Estimates, from a fitted model

Columns: ML-estimated lattice constant a [angstroms]; ML-estimated heat conductivity [W/m·K]; ML-estimated formation enthalpy [eV/atom]
Ba2MnTcGe2O7 (P4bm, No. 100) 9.32, 1.99, -2.30
Y3Sr9(ONa)19Br8 (R-3, No. 148) 6.45, 1.54, -2.46
Li8SN2 (I41md, No. 109) 5.926, 2.92, -0.73
Li3Au14Ir6O36 (R-3c, No. 167) 7.26, 5.0, -0.49
Nb0.41Te2Mo0.59 (R3m, No. 160) 3.650, 4.34, -0.40
YRu3P2 (P6/mmm, No. 191) 5.809, 14.0, -0.89
Sr2HgO3 (R-3m, No. 166) 3.914, 2.60, -2.25
Sn3P (Pm-3m) 4.676, 21.6, -0.10
Pr0.3Tm0.7Ru4As12 (Im-3, No. 204) 8.65, 2.85, -0.48
LaMnAsS (P4/nmm, No. 129) 4.249, 3.39, -1.53
CeCo4Mn (P6/mmm) 6.069, 8.7, -0.22
Sr3CaTa2O9 (Pm-3m, No. 221) 5.023, 2.55, -3.34
Mn0.9SnCo0.1Ni (P63/mmc, No. 194) 5.576, 16.5, -0.25
Ba2NiO2Br2 (I4/mmm, No. 139) 4.143, 1.98, -2.33
Cs2SnGe0.2C0.8Br6 (Pm-3m, No. 221) 8.21, 0.432, -1.15
Ho3Ga2 (P42/mnm, No. 136) 8.25, 2.62, -0.63
Rb2AgBiBr6 (Fm-3m, No. 225) 11.20, 0.374, -1.22
Si2Fe4As6Se25 (P-3) 7.73, 1.61, -0.24
RbFeBr2.97I0.03 (P63/mmc, No. 194) 8.04, 0.75, -1.33
Eu3SbTe4Cl (I4/mcm, No. 140) 9.11, 0.70, -1.51
Mn0.76Fe0.24CoSi (P63/mmc, No. 194) 4.872, 8.5, -0.42
RbGaNiH6 (P42/mnm, No. 136) 8.14, 1.70, -0.14
GeLi3 (Pm-3n) 5.859, 14.6, -0.35